Machine-learning estimates, not calculations

ML-estimated r2SCAN+rVV10 predicts that CrB(111) with a TaRu(111) overlayer has a separation work of 4.58 J/m^2. ML-estimated r2SCAN+rVV10 predicts that Tl(0001)/cubic perovskite-type KTaO3(110) (remark: this method failed a lab check: a work of adhesion's change between two substrates) has an ideal work of separation (W_sep) of 0.56 J/m^2. ML-estimated r2SCAN+rVV10 predicts that cubic CdS(100) with an orthorhombic CsPbBr3(010) overlayer has a separation work of 0.69 J/m^2. ML-estimated r2SCAN+rVV10 predicts that Ta3Al2C(100) with an Au(110) overlayer has a separation work of 3.68 J/m^2. ML-estimated r2SCAN+rVV10 predicts that trigonal SiO2(10-10) with a TiSb2(110) overlayer (remark: this method failed a lab check: work of separation) has a separation work of 2.23 J/m^2. ML-estimated r2SCAN+rVV10 gives I4/m Ta4N5(001) on Pm-3m LiTl(100) a separation work of 1.77 J/m^2. ML-estimated r2SCAN+rVV10 gives TiAl(101)/Si-terminated FeSi-type CoSi(111) (remark: this method has passed no lab check, and failed one on pairs that react) an ideal work of separation (W_sep) of 3.79 J/m^2. ML-estimated r2SCAN+rVV10 predicts that Sm2O2S(0001) with a MgSiAs2(110) overlayer has a separation work of 0.94 J/m^2. ML-estimated r2SCAN+rVV10 predicts that ZnSb(100) with a Pd(100) overlayer (remark: this method failed a lab check: work of separation) has a separation work of 2.92 J/m^2. ML-estimated r2SCAN+rVV10 gives TaB2(0001) with a LaRh2(110) overlayer a separation work of 4.58 J/m^2. ML-estimated r2SCAN+rVV10 gives Ti3AlC(100) with an In(110) overlayer a separation work of 2.05 J/m^2. ML-estimated r2SCAN+rVV10 predicts that R-3m PtCoO2(0001) on Pmmn Cu3Al(100) has a separation work of 5.35 J/m^2.